Crystal, Symmetry, Method, Unscreened plasma energy of the conduction electrons [eV]
Ti2Rh3Pt3, Pmmm, ML-r²SCAN, 4.92
Tb2Al3Si2, C2/m, ML-r²SCAN, 4.33
SrCa6Si4Ag2Rh6, No. 12, ML-r²SCAN, 2.65
Sr4Ca7CoSi11, P4/m, ML-r²SCAN, 1.68